Estimated by a model fitted to DFT

| Compound | Theory | Remark | Interface separation energy [J m⁻²] |
|---|---|---|---|
| C(110) [Fd-3m] grown on K$_2$PtS$_2$(001) [Immm] | ML-estimated r2SCAN+rVV10 | - | 0.62 |
| TiH$_2$(101) [I4/mmm] grown on Zr$_3$O(11-23) [R-3c] | ML-estimated r2SCAN+rVV10 | - | 2.51 |
| Ho(10-10) [P6$_3$/mmc] grown on Fe$_2$B(001) [I4/mcm] | ML-estimated r2SCAN+rVV10 | - | 4.1 |
| ScB$_{12}$(110) [Fm-3m] grown on YAlO$_3$(100) [Pnma] | ML-estimated r2SCAN+rVV10 | this method failed a lab check: work of separation | 2.42 |
| Ru(10-10) [P6$_3$/mmc] grown on Bi$_2$Se$_3$(0001) [R-3m] | ML-estimated r2SCAN+rVV10 | this method failed a lab check: work of separation | 1.76 |
| Ru(10-11) [P6$_3$/mmc] grown on MgCu$_2$(111) [Fd-3m] | ML-estimated r2SCAN+rVV10 | - | 4.11 |
| Cmcm FeAl6(100) on Fd-3m LuRh2(110) | ML-estimated r2SCAN+rVV10 | - | 4.33 |
| Pm-3m LaSn3(100) on P213 RuGe(110) | ML-estimated r2SCAN+rVV10 | this method failed a lab check: work of separation | 2.13 |
| ScPt(111) [Pm-3m] grown on SnO$_2$(100) [P4$_2$/mnm] | ML-estimated r2SCAN+rVV10 | this method failed a lab check: work of separation | 2.68 |
| IrO$_2$(110) [P4$_2$/mnm] grown on PbSe(100) [Fm-3m] | ML-estimated r2SCAN+rVV10 | this method failed a lab check: work of separation | 1.45 |
| TiSi$_2$(001) [Fddd] grown on Y$_5$Ge$_3$(10-10) [P6$_3$/mcm] | ML-estimated r2SCAN+rVV10 | - | 2.61 |
| TbZn(100) [Pm-3m] grown on NaYS$_2$(0001) [R-3m] | ML-estimated r2SCAN+rVV10 | this method failed a lab check: work of separation | 0.86 |